A fitted model's guesses for known or invented materials.

formula & theory & predicted energy gap of Al$_{0.6875}$Ga$_{0.3125}$N [eV] \\
\hline
Al0.6875Ga0.3125N/In0.0625Al0.9375N on AlN(10−10) & ML-HSE06+SOC & 4.96 \\